ML-r²SCAN+rVV10 gives a-Si0.48Zn0.36Ti0.16O1.64 (remark: a learned potential made the glass) a Young's modulus of 76 GPa.
ML-r²SCAN+rVV10 gives a-Bi0.31Ga0.26B0.13Se0.3 (remark: a learned potential made the glass) a Young's modulus of 38.4 GPa.
ML-r²SCAN+rVV10 gives amorphous La84Co9K7 oxide (remark: a learned potential made the glass) a Young's modulus of 72 GPa.
ML-r²SCAN+rVV10 gives a-Ag0.37Ti0.09Ge0.27S0.27 (remark: a learned potential made the glass) a Young's modulus of 51.2 GPa.
ML-r²SCAN+rVV10 predicts that amorphous Sb46Ga29Al25 oxide (remark: a learned potential made the glass) has a Young's modulus of 113 GPa.
ML-r²SCAN+rVV10 gives a-As0.26Te0.42Se0.32 (remark: a learned potential made the glass) a Young's modulus of 16.9 GPa.
ML-r²SCAN+rVV10 gives a-In0.03Ge0.52As0.45 (remark: a learned potential made the glass) a Young's modulus of 54 GPa.
ML-DFT-r2SCAN predicts that amorphous Co0.54Mo0.13Zr0.13B0.2 alloy (remark: a learned potential made the glass; the modulus is about 15% above a fully relaxed glass's) has a Young's modulus of 169 GPa.
ML-r²SCAN+rVV10 predicts that a-HfAlOxNy (Hf:Al = 72:28, O:N = 90:10) (remark: a learned potential made the glass) has a Young's modulus of 158 GPa.
ML-r²SCAN+rVV10 gives amorphous Ge63Hf37 oxide (remark: a learned potential made the glass) a Young's modulus of 80 GPa.
ML-r²SCAN+rVV10 predicts that a-Ge0.2Si0.23Te0.48Se0.09 (remark: a learned potential made the glass) has a Young's modulus of 21.8 GPa.
ML-r²SCAN+rVV10 predicts that a-Sn0.6Nb0.4O2.2 (remark: a learned potential made the glass) has a Young's modulus of 103 GPa.
ML-r²SCAN+rVV10 gives a-Ge0.11Si0.05Te0.32Se0.52 (remark: a learned potential made the glass) a Young's modulus of 15.4 GPa.
ML-r²SCAN+rVV10 gives a-In0.6Sn0.21Al0.12Zn0.07O1.57 (remark: a learned potential made the glass) a Young's modulus of 114 GPa.
ML-r²SCAN+rVV10 gives a-SiGaPOxNy (Si:Ga:P = 92:6:2, O:N = 21:79) (remark: a learned potential made the glass) a Young's modulus of 218 GPa.
ML-r²SCAN+rVV10 gives a-Ni0.18Ge0.37N0.31H0.14 (2.725 g/cc) (remark: a learned potential made the glass) a Young's modulus of 162 GPa.
ML-r²SCAN+rVV10 predicts that amorphous Hf0.61Mo0.39 alloy (2.443 g/cc) (remark: a learned potential made the glass) has a Young's modulus of 110 GPa.
ML-r²SCAN+rVV10 gives Y–Zr–O glass (19.8 at.% Y, 16.8 at.% Zr and 63.4 at.% O) (remark: a learned potential made the glass) a Young's modulus of 126 GPa.
ML-r²SCAN+rVV10 gives Si–Ca–La–O glass (29.7 at.% Si, 4.2 at.% Ca, 1 at.% La and 65.1 at.% O) (remark: a learned potential made the glass) a Young's modulus of 65 GPa.
ML-r²SCAN+rVV10 predicts that a-Ta0.44Zr0.34Al0.22O2.11 (remark: a learned potential made the glass) has a Young's modulus of 115 GPa.
ML-r²SCAN+rVV10 predicts that amorphous La54Te30Nb16 oxide (remark: a learned potential made the glass) has a Young's modulus of 61 GPa.
ML-DFT-r2SCAN predicts that amorphous P65Co26B9 (remark: a learned potential made the glass; the modulus is about 15% above a fully relaxed glass's) has a Young's modulus of 114 GPa.
ML-r²SCAN+rVV10 predicts that a-B-N-C-H (21 at.% N, 20 at.% C and 19 at.% H, balance B, 2.634 g/cc) (remark: a learned potential made the glass) has a Young's modulus of 390 GPa.
ML-r²SCAN+rVV10 gives amorphous Sc94Zr6 oxide (remark: a learned potential made the glass) a Young's modulus of 139 GPa.